Machine-learning estimates, not calculations

Calculations on monoclinic CuAl (001) deposited on cubic ZnTe (100) with ML-predicted r²SCAN+rVV10 (remark: this method failed a lab check: work of separation) yield a work of separation of 1.27 J/m². Calculations on P21/c NdSe2(100) on F-43m GaAs(110) with ML-predicted r²SCAN+rVV10 yield a work of separation of 0.52 J/m². Calculations on tetragonal Ta₄N₅ (001) deposited on antiperovskite Ti₃AlC (100) with ML-predicted r²SCAN+rVV10 yield a work of separation of 3.5 J/m². Calculations on tetragonal CdSnAs₂ (110) deposited on cubic CdS (110) with ML-predicted r²SCAN+rVV10 yield a work of separation of 1.15 J/m². With ML-predicted r²SCAN+rVV10, we obtain for hexagonal SrAg₅ (101̄0) deposited on tetragonal YSi₂ (103) a work of separation of 1.47 J/m². Calculations on Fm-3m Cu(111) on Pm-3m ScRh3(111) with ML-predicted r²SCAN+rVV10 yield a work of separation of 3.58 J/m². With ML-predicted r²SCAN+rVV10, we obtain for rhombohedral RbTmS₂ (101̄1) deposited on trigonal Sm₂O₂S (011̄1) a work of separation of 0.75 J/m². Calculations on trigonal MgI₂ (0001) deposited on tetragonal Bi₂O₂Te (112) with ML-predicted r²SCAN+rVV10 yield a work of separation of 0.22 J/m². With ML-predicted r²SCAN+rVV10, we obtain for a V (110) coating on CdF₂ (111) (remark: this method failed a lab check: a work of adhesion's change between two substrates) a work of separation of 2.34 J/m². Calculations on Cu3Au-type NbIr₃ (100) deposited on hexagonal TiB₂ (0001) with ML-predicted r²SCAN+rVV10 yield a work of separation of 7.19 J/m². With ML-predicted r²SCAN+rVV10, we obtain for P4/mmm MnIr(112) on Pm-3m TmMg(100) a work of separation of 3.57 J/m². Calculations on hexagonal Zr₅Al₃C (101̄1) deposited on cubic Ir (100) with ML-predicted r²SCAN+rVV10 yield a work of separation of 5.64 J/m². Calculations on tetragonal TaTe₄ (100) deposited on ε-Cu₁₅Si₄ (100) with ML-predicted r²SCAN+rVV10 yield a work of separation of 1.15 J/m². With ML-predicted r²SCAN+rVV10, we obtain for body-centered cubic Na (100) deposited on NaCl-type GdSb (100) a work of separation of 0.9 J/m². With ML-predicted r²SCAN+rVV10, we obtain for Fm-3m Co2MnAl(100) on P4/nmm LaSF(101) (remark: this method failed a lab check: work of separation) a work of separation of 1.76 J/m². Calculations on C2/m Ni3Sn4(100) on Fm-3m Rh(110) with ML-predicted r²SCAN+rVV10 yield a work of separation of 3.98 J/m². With ML-predicted r²SCAN+rVV10, we obtain for cubic YSe (100) deposited on orthorhombic CoB (210) a work of separation of 2.68 J/m². With ML-predicted r²SCAN+rVV10, we obtain for I-43m Li3NbO4(100) on Fm-3m MgS(100) a work of separation of 0.57 J/m². With ML-predicted r²SCAN+rVV10, we obtain for cubic Laves phase NdMg₂ (111) deposited on hexagonal Co (0001) a work of separation of 2.98 J/m². Calculations on I41md NbP(103) on Pnma SrCaSn(100) with ML-predicted r²SCAN+rVV10 (remark: this method failed a lab check: work of separation) yield a work of separation of 1.32 J/m². Calculations on cubic ScPt₃ (110) deposited on cubic CaO (100) with ML-predicted r²SCAN+rVV10 (remark: this method failed a lab check: work of separation) yield a work of separation of 1.2 J/m². Calculations on hexagonal Zr₃Al₃C₅ (0001) deposited on hexagonal MoSe₂ (0001) with ML-predicted r²SCAN+rVV10 (remark: this method failed a lab check: work of separation) yield a work of separation of 1.5 J/m². With ML-predicted r²SCAN+rVV10, we obtain for an Ir (001) coating on Nb₂O₅ (111) (remark: this method failed a lab check: a work of adhesion's change between two substrates) a work of separation of 1.47 J/m². With ML-predicted r²SCAN+rVV10, we obtain for tetragonal AgGaSe₂ (101) deposited on tetragonal InGaAs₂ (100) [zincblende (110)] a work of separation of 0.59 J/m².